These calculated values have been blurred a little, so none is exact.

We report the approximate r2SCAN bulk-to-interface segregation energy ΔE$_{seg}$ (Al$_{0.25}$Ga$_{0.75}$As bulk reference) for P in place of As at the interface of Al0.25Ga0.75As on GaAs(001) (1.56×10¹⁴ per cm²) as about 0.00 eV.
We consider Sn_Al, Sn_Ga or Sn_In at the In$_{0.5}$Al$_{0.5}$As/In$_{0.5}$Ga$_{0.5}$As(001) interface (2D concentration of 0.72×10¹⁴ atoms per cm²), for which the approximate r2SCAN bulk-to-interface segregation energy ΔE$_{seg}$ (In$_{0.5}$Al$_{0.5}$As bulk reference) is about -0.1 eV.
If approximate r2SCAN is used for substitutional Mn on the Ga or In site at the In$_{0.25}$Ga$_{0.75}$N/GaN(0001) heterointerface (2D concentration of 2.85×10¹⁴ atoms per cm²) (remark: a nearly equal site gives another shift), the resulting bulk-to-interface segregation energy ΔE$_{seg}$ (In$_{0.25}$Ga$_{0.75}$N bulk reference) is about 0.04 eV.
For a system consisting of the fluorine interstitial at the interface between In$_{0.5}$Ga$_{0.5}$As and the InP(001) substrate (2D concentration of 1.43×10¹⁴ atoms per cm²), the approximate HSE06 bulk-to-interface segregation energy ΔE$_{seg}$ (InP bulk reference) is -0.2 eV.
The table lists the approximate HSE06 bulk-to-interface segregation energy ΔE$_{seg}$ (In$_{0.25}$Ga$_{0.75}$As bulk reference) for substitutional Sn on the Ga or In site at the In$_{0.25}$Ga$_{0.75}$As/GaAs(001) heterointerface (2D concentration of 1.56×10¹⁴ atoms per cm²) as 0.09 eV.
Approximate HSE06 predicts the impurity energy at the interface relative to the Si interior for Mg in place of Ge or Si at the interface of Ge on Si(001) (1.69×10¹⁴ per cm²) to be -0.98 eV.
Applied to Bi_Ge or Bi_Si at the Si$_{0.5}$Ge$_{0.5}$/Si(110) interface (2D concentration of 1.19×10¹⁴ atoms per cm²) (remark: the alloy is an ordered stand-in), approximate HSE06 gives the bulk-to-interface segregation energy ΔE$_{seg}$ (Si$_{0.5}$Ge$_{0.5}$ bulk reference) as 0.01 eV.
Density functional theory with approximate r2SCAN puts the impurity energy at the interface relative to the Ge interior for interstitial Cu at the Ge/Si(110) interface (2D concentration of 1.59×10¹⁴ atoms per cm²) (remark: another sort of site lies lower) at -0.54 eV.
For Pb in place of Ge or Si at the interface of Si0.5Ge0.5 on Si(001) (1.69×10¹⁴ per cm²) (remark: the alloy is an ordered stand-in), we find the approximate HSE06 impurity energy at the interface relative to the Si interior to be -0.05 eV.
